crystal	space group	case	theory	remark	result
1L MoTe2/Bi(0001)	-	-	ML-r2SCAN+rVV10 with HSE06 band edges	this method failed a lab check	Schottky barrier Φn 0.30 eV
P-62m CaAgP(10-10) on Pbca HfO2(010)	-	-	ML-r2SCAN+rVV10	this method failed a lab check	interface separation energy 1.62 J m⁻²
Ge18H15NP6	P-1	-	ML-r2SCAN+rVV10	-	me* 0.78 m0
Na(110)–B-terminated Mo2B(001) interface	-	-	ML-r2SCAN+rVV10	this method failed a lab check	work of interfacial separation per unit area 1.48 J m⁻²
SnF4	P2_12_12_1	-	ML-r²SCAN	-	mh* 13.4 m0
K2Dy4Cu4Se9	C2/m	neutral copper-site vacancy, under copper-rich conditions	ML-r²SCAN	-	formation energy E_f 0.16 eV
a-Sn0.52In0.25Si0.13W0.1O1.98	-	-	ML-r2SCAN+rVV10	a learned potential made the glass	Young's modulus E 103 GPa
O-terminated diamond(001) covered by Ni4B3	-	-	ML-r2SCAN with HSE06 band edges	this method failed a lab check	Schottky barrier Φn 2.99 eV
Li3Ca4Ga3Pd4Pt4	P-3m1	(10-10) surface	ML-r²SCAN	-	work function Φ 3.12 eV
Pt3Sn(111)–baddeleyite-type ZrO2(001) interface	-	-	ML-r2SCAN+rVV10 with HSE06 band edges	-	Schottky barrier Φn 1.70 eV
Bi2Se3(0001)/InN(10-10) interface	-	-	ML-r2SCAN+rVV10	this method failed a lab check	interface separation energy 0.61 J m⁻²
Fr2Mg2(TeO4)3	P2_13	-	ML-HSE06	-	high-frequency dielectric constant 3.16
CaBr2	P-3m1	-	ML-r2SCAN+U+rVV10 and HSE06	-	high-frequency dielectric constant 3.04
Lu6WO12	R-3	zirconium substitutional on lutetium	ML-HSE06	further charges may be stable	(0/+) donor level above the valence band 3.35 eV
In2AsP(001) covered by Ti3Au	-	-	ML-r2SCAN with HSE06 band edges	this method failed a lab check	Schottky barrier Φn -0.05 eV
junction between In0.4375Ga0.5625As0.4375Sb0.5625 and Ga0.1875Al0.8125Sb, coherently strained to (110)-oriented InAs0.25P0.75	-	-	ML-HSE06 + SOC	this method failed a lab check	VBO (first layer relative to the second layer) 0.09 eV
a-Al0.88Mg0.07La0.05O1.47	-	-	an ML model of a learned potential	-	ρ 3.18 g/cm3
ordered Hg0.0625Zn0.9375O	Cm	-	ML-r²SCAN	-	me* 0.190 m0
NiPt2Si6	P-3m1	-	ML-r²SCAN	-	bare plasma frequency ωpl 5.14 eV
Ti63Sb	Fmm2	-	ML-PBEsol	-	shear elastic modulus 45.3 GPa
Rb2HgO2(001) on a ScAlN2(110) [wurtzite (10-10)] substrate	-	-	ML-r2SCAN+rVV10 with HSE06 band edges	-	VBO (film relative to the substrate) -1.29 eV
H14C5N5O4	C2	-	ML-HSE06	-	high-frequency dielectric constant 2.49
Pd4AuBi2	C2/m	-	ML-r²SCAN	-	bulk modulus B0 116 GPa
TaB2 on Si(001), with segregated Ca	-	-	ML-r2SCAN with HSE06 band edges	this method failed a lab check	Schottky barrier Φn 0.28 eV
LaCu2(10-11) deposited on FeS2(100)	-	-	ML-r2SCAN+rVV10 with HSE06 band edges	this method failed a lab check	Schottky barrier Φn 0.40 eV
MgNbPt2	I4/mmm	-	ML-r²SCAN	-	shear elastic modulus 82 GPa
K3GaAs2	C2/c	interstitial Ga	ML-HSE06	further charges may be stable	acceptor ionization energy (-/0) 1.23 eV
InSI	R3m	-	ML-HSE06+D3	-	high-frequency dielectric constant 5.80
(11-20)-oriented ThFe4Co surface	P-6m2	-	ML-r²SCAN	-	work function Φ 3.68 eV
(103)-oriented Ba2SnBi4 surface	I4/mmm	-	ML-r2SCAN+rVV10	-	work function Φ 3.57 eV
In0.5625Ga0.4375As/Si0.9375Sn0.0625 on InP(001)	-	-	ML-HSE06 + SOC	this method failed a lab check	VBO (first layer relative to the second layer) -0.10 eV
Ag2CdGeSeS3	Cm	-	ML-GW (G₀W₀@HSE06)	-	predicted band-gap energy 1.71 eV